Estimated by a model fitted to DFT

## body-centered tetragonal In (110)/fcc Pd (110) interface
ML-predicted r2SCAN+rVV10 results
work of separation: 3.71 J/m²

## cubic Pd3Sn (111)/trigonal GaPO4 (10-10) interface
ML-predicted r2SCAN+rVV10 results
remark: this method failed a lab check: work of separation
work of separation: 0.6 J/m²